Approximate values: calculated results with some random noise added.

According to approximate r2SCAN, the lowest obtained energy ΔE_min at 4.3 Å defect spacing and charge 0, measured from the closest-pair configuration for the nitrogen–titanium complex (NO–TiIn) in bixbyite In2O3 (Ia-3) equals about 0.34 eV.
Approximate r2SCAN | Mg substituting for Si at the interface between GaP and the Si(001) substrate (0.84 × 10¹⁴ atoms per square centimeter) | E_seg (from bulk Si) | -1.85 eV
When the tin–vacancy pair moving on the ruthenium sublattice in hexagonal Ru (P63/mmc, hcp) is treated with approximate r2SCAN, the vacancy formation energy is about 2.74 eV.
The approximate r2SCAN prediction for the lowest obtained energy ΔE_min at 4.37 Å defect spacing and charge 0, measured from the closest-pair configuration of the boron–boron complex (BAl–BAl) in wurtzite AlN (P63mc) is about -0.11 eV.
For reference, the approximate HSE06 pair binding energy for neutral pair from neutral constituents (energy released on pairing) for the niobium–strontium complex (NbZr–SrZr) in monoclinic O2Zr (P21/c) (remark: the host may rearrange around Sr_Zr(0)) is 3.2 eV.
The predicted interface segregation energy with respect to a bulk-like site in GaAs for the Ge-for-Al or Ge-for-Ga substitution at the heterointerface of Al0.5Ga0.5As on (001)-oriented GaAs (1.56 × 10¹⁴ atoms per square centimeter), using approximate r2SCAN, is about -0.1 eV.
With exchange and correlation described by approximate r2SCAN, the peak energy of the highest guest-atom jump for the calcium–vacancy pair moving on the aluminum sublattice in hexagonal AlN (P63mc, wurtzite, -4 charge state) (remark: The guest and the vacancy have formal charges of one sign, so they may repel, and be kept together only by the definition) is 0.42 eV.
At the approximate r2SCAN level, the (−1/−2) level relative to the valence band maximum for the carbon–tin complex (CSi–SnSi) in low quartz (O2Si) (remark: the host may rearrange around C_Si–Sn_Si(-1); the host may rearrange around C_Si–Sn_Si(-2)) is 4.89 eV.
Our approximate HSE06 estimate of the pair binding energy for Fermi level in the middle of the gap (energy released on pairing) for the aluminum–niobium complex (AlTi–NbTi) in rutile (O2Ti) (remark: sensitive to the host's soft mode) is 0.33 eV.
With exchange and correlation described by approximate r2SCAN, the energy barrier for three-dimensional migration for hydrogen diffusing interstitially in cubic O3Y2 (Ia-3, bixbyite, +1 charge state) is about 1.18 eV.
The table lists the approximate r2SCAN upper-bound migration barrier for 3D percolation for carbon diffusing interstitially in monoclinic Ga2O3 (C2/m, β-phase, +4 charge state) as about 2.39 eV.
Applied to the nitrogen–vacancy complex (NAs–VAs) in zincblende AsGa (remark: N_As–v_As can rearrange into a lower defect; v_As can rearrange into a lower defect), approximate HSE06 gives the pair binding energy for neutral pair from neutral constituents (energy released on pairing) as 0.36 eV.
